Within ML-r2SCAN meta-GGA, amorphous Ni$_{0.7}$Cr$_{0.16}$B$_{0.14}$ (remark: a learned potential made the glass; the modulus is about 15% above a fully relaxed glass's) is found to have a Young's modulus of 131 GPa.